- KNa4InH2O4 (space group I4mm): ML-r2SCAN B_0 39.2 GPa
- amorphous (ZnO)0.822(Al2O3)0.081(HfO2)0.097: ML-r2SCAN+rVV10 (remark: a learned potential made the glass) E_form -2.10 eV per atom